Wherever a method is named below, the value is a machine-learned estimate of what it would give, not a calculation or measurement. Some random noise has been added.

The ML-r2SCAN+rVV10 functional places the relaxed work of separation for the Pt(111)/B-ended TiB2(0001) (aluminium diboride structure) junction incorporating N at an areal density of 7.2 nm^-2 (remark: this method has passed no lab check, and failed one on pairs that react) at about 2.9 J/m2.
System: the Sb(0001)/Al2O3(0001) (corundum structure) stack with 8.8 P atoms per square nanometre between the layers (remark: this method failed a lab check: a work of adhesion's change between two substrates); functional: ML-r2SCAN+rVV10; relaxed adhesion energy (work per area to split the interface, minimized over which surface keeps the impurity): 0.4 J/m2.
If you need the relaxed work of adhesion for CaF2(110) (fluorite structure) coated with La(111), with 8.8e14 atoms/cm² of Zr at the boundary (remark: this method failed a lab check: a work of adhesion's change between two substrates), ML-r2SCAN+rVV10 gives 0.9 J/m².
The ML-r2SCAN data give the impurity-modified work of separation for In(101) in contact with V-ended aluminium diboride-type VB2(0001) across an interface containing O at a coverage of 0.71 ML (remark: not checked against measurements) as about 1.1 J/m².
For Au(111) in contact with rock salt-type HfN(110) across an interface containing 9.7 atoms of B per square nanometre (remark: not checked against measurements), ML-r2SCAN gives the relaxed work of separation (cost per unit area of detaching the film, with the impurity on the more favourable face) as 1.93 J/m2.
Within the ML-r2SCAN approximation, the film-substrate work of separation (including relaxation, with the impurity remaining on the surface where it is more stable) for a film of Ru(0001) on rock salt-type MgO(110) with B at a coverage of 0.45 ML at the interface (remark: not checked against measurements) takes the value 3.2 J/m².
Next is Ni(111) deposited over an amount of C equivalent to 0.15 ML on Ta-ended TaN(0001) (ε-TaN structure) (remark: this method has passed no lab check, and failed one on pairs that react), where ML-r2SCAN+rVV10 puts the film-substrate work of separation (including relaxation, with the impurity remaining on the surface where it is more stable) at 5.55 J/m².
The ML-r2SCAN+rVV10 value of the work of adhesion (energy per area to part the interface into relaxed surfaces, leaving the impurity where the energy is lower) for the CuPd(110)/bixbyite-type In2O3(110) interface after the addition of C at an areal density of 2.8 nm^-2 (remark: this method failed a lab check: a work of adhesion's change between two substrates) is about 1.9 J/m².
We consider Ru(0001)/B-ended ScB2(11-21) (aluminium diboride structure) with F at 8.0 atoms per nm² between film and substrate (remark: this method has passed no lab check, and failed one on pairs that react), for which the ML-r2SCAN+rVV10 interfacial work of separation (both surfaces relaxed, impurity retained by the one that binds it more strongly) is 0.49 J/m2.
Result for Ag(001)/C49-type TiSi2(111) with an amount of F equivalent to 1/3 ML between film and substrate (remark: not checked against measurements), ML-r2SCAN level, impurity-modified work of separation: 0.80 J/m2.
Method: ML-r2SCAN; property: work of separation; structure: Sn(100) deposited over Cl impurities at 3.4e14 cm⁻² on TiN(001) (rock salt structure) (remark: not checked against measurements); value: 0.03 J/m².
The short answer is that the ML-r2SCAN+rVV10 interfacial work of separation for an interface holding O impurities at 7.4e14 cm⁻² between CuAu(101) and WSi2(101) (molybdenum disilicide structure) (remark: this method has passed no lab check, and failed one on pairs that react) is about 1.30 J/m2.
For the Ni(111)-on-ZrO2(001) (tetragonal zirconia structure) interface carrying C at 0.40 monolayer coverage (remark: this method failed a lab check: a work of adhesion's change between two substrates), the impurity-modified work of separation expected from ML-r2SCAN+rVV10 is about 1.0 J/m2.
Within the ML-r2SCAN+rVV10 approximation, the relaxed adhesion energy (work per area to split the interface, minimized over which surface keeps the impurity) for Zn(0001)/W2C(101) (ζ-Fe2N structure) with 3.5 atoms of Cl per square nanometre between film and substrate (remark: this method has passed no lab check, and failed one on pairs that react) takes the value about 1.4 J/m2.
We consider Zn(0001) deposited over N at an areal density of 7.6 nm^-2 on B-ended CuAl2-type W2B(001) (remark: not checked against measurements), for which the ML-r2SCAN impurity-modified work of separation is 1.2 J/m².
The work of separation (relaxed, with the impurity staying on whichever surface gives the lower energy) for Au(001) on rutile-type ZnF2(110) with 0.92 ML of Zr trapped beneath the film (remark: this method failed a lab check: a work of adhesion's change between two substrates), according to ML-r2SCAN+rVV10, is 2.29 J/m².
Within the ML-r2SCAN+rVV10 approximation, the relaxed interfacial work of separation for Sn(100)/AlF3(01-12) (rhombohedral trifluoride structure) with 6.2e14 atoms/cm² of S between film and substrate (remark: this method failed a lab check: a work of adhesion's change between two substrates) takes the value about 0.5 J/m2.
